Estimates, from a fitted model

Each compound, then its ML-estimated bulk modulus [GPa]
Bi3TePd, 53
TbAs<sub>0.9</sub>P<sub>0.1</sub>, 90
Ge<sub>0.9</sub>Sn<sub>0.1</sub>Se, 34
Tl<sub>1.8</sub>Mo<sub>6</sub>S<sub>1.2</sub>Se<sub>4.8</sub>, 41
Ca1.7Mg0.987Mn0.002Fe0.01C2O5.301, 90
Sr2TaCoO6, 170
Ti<sub>4</sub>AlN<sub>2.7</sub>S<sub>0.3</sub>, 210
CaV<sub>4</sub>Ga<sub>8</sub>, 100
CrF, 64
Sm0.08Gd0.92B0.35Pd3, 150
EuMnS<sub>3</sub>, 66
Mn<sub>5</sub>Ge<sub>4</sub>Cl<sub>2</sub>O<sub>12</sub>, 80
Cr<sub>2</sub>Cu<sub>0.95</sub>Ag<sub>0.05</sub>Se<sub>4</sub>, 80
Ti<sub>6</sub>GdGaC<sub>4</sub>, 150
FeOBr, 33
Ta0.64W0.36B, 330